Estimates, from a fitted model

For each compound: ML-estimated highest phonon frequency [cm-1]; ML-estimated atomic volume [Å³/atom]
Nb₃O [Pm3̄n, no. 223] | 487 14.80
CaGa₃ | 235 20.8
In₃Ge₂S₂ [R3̄m, no. 166] | 315 24.6
LiAlTeCl₂O₅ | 905 15.85
TiFeBi₀.₉₄Sm₀.₀₆PbO₆ | 708 12.91
K₃LaBr₆ [Fm3̄m, no. 225] | 183 37.9
MgSeP | 414 21.8
TiCO4 | 1601 11.27
Cs₃NaCr₂S₈ | 533 29.9
InAgBi₂ | 108 26.4
Cs₁.₉₈Rb₀.₀₂ReBr₆ | 235 34.4
Cs3CuBr4F8 | 496 23.6
VFeTeO₇ | 934 12.68
Nb₀.₀₄W₀.₉₆O₃ | 1038 13.98
Y₂Mn₂CuI₂O₁₂ | 834 13.40
Y₂O₂C₂ | 1711 14.39